crystal & space group & method & C11 [GPa] \\
\hline
Pd8As2Te & C2/m & ML-r²SCAN & 183 \\
monoclinic Mg11MnHf & No. 12 & ML-r²SCAN & 98 \\
monoclinic Bi2Ta3Na2PO14 & No. 5 & ML-r²SCAN & 194 \\
tetragonal Hf2Y2O5Te2 & No. 139 & ML-r²SCAN+rVV10 & 203 \\